Surrogate-model predictions

a TiSi2(111) [Fddd]/HfGe2(001) stack was studied in ML-r2SCAN+rVV10, where its W_sep equals 1.85 J/m^2.
a Co3O4(100)/SiSe2(110) stack was studied in ML-r2SCAN+rVV10, where its W_sep equals 0.68 J/m^2.
I41/amd WB(112) on Pnnm CaCl2(110) was studied in ML-r2SCAN+rVV10 (remark: this method failed a lab check: work of separation), where its W_sep equals 0.56 J/m^2.
Within ML-r2SCAN+rVV10, a fcc Co(100)/Sb2S3(100) stack (remark: this method failed a lab check: work of separation) is found to have a W_sep of 2.2 J/m^2.